Surrogate-model predictions

estimated r²SCAN+rVV10 predicts that a film of rhombohedral Ag3AsSe3 (11-20) on rhombohedral RbErO2 (10-14) has a work of interfacial separation of 0.75 J/m2.